Machine-learning estimates for materials that may not exist (not calculations)

[ML-PBEsol] EuNbNi2P3 (space group P63/mmc), (10-10) surface: WF = 4.24 eV
[ML-r2SCAN] Tb2Ir2Al (space group C2/c), (001) surface: WF = 3.18 eV
[ML-PBEsol] V2Hf2C(01-18) (space group R-3m): WF = 3.78 eV
[ML-r2SCAN] VNb2S4(1 0 0) (space group C2/m): WF = 3.72 eV